Estimates, from a fitted model

Columns: ML-estimated thermal conductivity [W/(m K)]; ML-estimated polycrystalline bulk modulus [GPa]; ML-estimated Debye temperature Θ_D [K]; ML-estimated formation enthalpy [eV per atom]; ML-estimated volume per atom [Å³]
Nd(LiO)$_{3}$ is 2.89 95 556 -2.7 10.77
LiY$_{0.84}$Lu$_{0.16}$F$_{4}$ is 4.64 82 413 -4.1 11.89
cubic Ce$_{0.08}$Eu$_{0.92}$O$_{0.96}$ (#225) is 2.17 108 336 -3.2 17.10
Tm$_{2}$Ni$_{12}$As$_{7}$ is 4.11 155 345 -0.57 13.61
NiSn$_{2}$Se$_{3}$ is 1.39 46.0 204 -0.40 22.8
Sr3AlP3 is 1.64 49.3 312 -1.2 26.7
CdNiO2 is 8.6 152 395 -1.3 10.93
TeF2 is 1.89 26.2 200 -1.7 18.07
Zn$_{4}$B$_{6}$O$_{12.74}$S$_{0.26}$ is 11.9 192 725 -2.5 9.23
SrZn$_{2}$Bi$_{2}$ is 1.86 44.5 177 -0.43 28.7
LaSbSSe$_{2}$ is 0.87 47.0 211 -1.3 26.6
Cr$_{6}$Si$_{2}$Pd$_{3}$O$_{16}$ is 6.0 184 565 -2.1 10.24
TlBO$_{3}$ is 7.3 128 350 -1.7 11.39
CeFe3.2P12Os0.8 is 12.1 152 628 -0.64 14.22
AlNi0.05V0.95Fe2 is 21.1 208 634 -0.32 11.79
CoBiSCl$_{2}$ is 0.97 37.7 194 -0.74 22.3
NdN$_{5}$O$_{14}$ is 1.56 22.9 265 -0.71 13.12
ScSiPt is 17.1 163 312 -1.2 16.27
Ag3SiP7 (P21/m) is 1.58 70 325 -0.14 18.94
MgCu$_{3}$O$_{4}$ is 6.0 115 457 -1.3 9.91
Sr$_{3}$AsN is 1.92 55 307 -1.1 26.0
Rb$_{2}$InAgBr$_{6}$ is 0.54 24.4 146 -1.4 32.9
SrMg$_{2}$P$_{2}$ is 6.9 55 424 -1.1 23.2
BiSe$_{2}$ is 1.05 34.5 150 -0.26 27.4
Cu$_{0.45}$Ag$_{0.485}$Li$_{0.015}$InTe$_{2}$ is 1.54 38.3 174 -0.31 31.3
Ca4ErSc3O10 is 2.11 131 540 -3.7 13.17
MgAs is 2.34 54 323 -0.59 21.7
Cs$_{2}$Zn$_{3}$O$_{4}$ is 1.79 63 270 -1.7 17.17
Rb$_{3}$NbS$_{1.7}$Se$_{2.3}$ is 0.76 17.1 152 -1.3 34.1
RbTl$_{4}$S$_{3}$ is 0.55 19.5 113 -0.52 29.4
CsBa$_{3}$LiSe$_{4}$ is 0.68 29.0 181 -2.0 33.7
Mn$_{6}$Sc$_{5}$ is 9.6 82 375 -0.18 17.46